Machine-learning estimates, not calculations

tetragonal WSi2(101) grown on cubic SrTe(100); ML-predicted r²SCAN+rVV10 (remark: this method failed a lab check: work of separation); work per unit area to separate the interface into two free surfaces 0.69 J/m²
cubic Ir(111) grown on pyrite-type PdSb2(111); ML-predicted r²SCAN+rVV10; work per unit area to separate the interface into two free surfaces 2.91 J/m²